Estimated by a model fitted to DFT

| Formula | Symmetry | System | Method | Result |
|---|---|---|---|---|
| hafnium zirconate | #7 | Al substitutional on Hf complexed with a Lu substitutional on Zr, long-range-ordered alloy | ML-estimated HSE06 | E_bind (positive means attraction) for Fermi level at the host's own trapped hole's level 1.14 eV |
| α-Al2O3 | R-3c | Fe on Al's site next to interstitial O | estimated HSE06 | E_bind (positive means attraction) for Fe_{Al}^-1 + O_{i}^0 -> (Fe_{Al}–O_{i})^-1 0.83 eV |
| HfO2 | Pca21 | Sn on Hf's site next to W on Hf's site | estimated HSE06 | E_bind (positive means attraction) for Sn_{Hf}^0 + W_{Hf}^+1 -> (Sn_{Hf}–W_{Hf})^+1 0.16 eV |
| m-zirconium(IV) oxide | - | La substitutional on Zr complexed with a Zn substitutional on Zr | ML-estimated HSE06 | E_bind (positive means attraction) for La_{Zr}^-1 + Zn_{Zr}^-2 -> (La_{Zr}–Zn_{Zr})^-3 0.01 eV |
| alpha-quartz germanium(IV) oxide | #152 | Hf substitutional on Ge complexed with a vanadium interstitial | ML-HSE06 | E_bind (positive means attraction) for neutral pair from neutral constituents 0.52 eV |
| rutile tin(IV) oxide | - | Br substitutional on O complexed with a Ga substitutional on Sn | ML-estimated HSE06 | E_bind (positive means attraction) for EF = Ev + Eg/2 1.08 eV |
| diamond (carbon) | - | Cl–vacancy pair | surrogate HSE06 | E_bind (positive means attraction) for Cl_{C}^-1 + V_{C}^-1 -> (Cl_{C}–V_{C})^-2 8.16 eV |
| wurtzite ZnO | P63mc | P on O's site next to Se on O's site | ML-predicted HSE06 | E_bind (positive means attraction) for neutral pair from neutral constituents 0.39 eV |
| boron nitride | #216 | Ta substitutional on B complexed with a Ti substitutional on B | surrogate HSE06 | E_bind (positive means attraction) for neutral pair from neutral constituents 1.56 eV |
| elemental silicon | - | H interstitial complexed with a Ni interstitial | ML-HSE06 | E_bind (positive means attraction) for neutral pair from neutral constituents 0.45 eV |
| MgO | Fm-3m | S on O's site next to interstitial Cu | estimated HSE06 | E_bind (positive means attraction) for n-type limit, EF = Ec 0.71 eV |
| gallium mononitride | - | Fe substitutional on Ga complexed with a Nb substitutional on Ga | surrogate HSE06 | E_bind (positive means attraction) for Fe_{Ga}^-1 + Nb_{Ga}^0 -> (Fe_{Ga}–Nb_{Ga})^-1 0.38 eV |
| ZrSiO4 | I41/amd | Li on Zr's site next to Mg on Si's site | ML-estimated HSE06 | E_bind (positive means attraction) for Li_{Zr}^-1 + Mg_{Si}^-2 -> (Li_{Zr}–Mg_{Si})^-3 0.52 eV |
| aluminium nitride | - | Be substitutional on Al complexed with a Re substitutional on Al | estimated HSE06 | E_bind (positive means attraction) for Be_{Al}^0 + Re_{Al}^+2 -> (Be_{Al}–Re_{Al})^+2 0.98 eV |
| InGaZnO4 | P2/m | Ti on Ga's site next to a vacancy of In, an ordered alloy | ML-HSE06 | E_bind (positive means attraction) for Ti_{Ga}^+1 + V_{In}^0 -> (Ti_{Ga}–V_{In})^+1 0.12 eV |
| α-quartz SiO2 | P3221 | Ga on O's site next to Sn on Si's site | estimated HSE06 | E_bind (positive means attraction) for Ga_{O}^0 + Sn_{Si}^0 -> (Ga_{O}–Sn_{Si})^0 1.43 eV |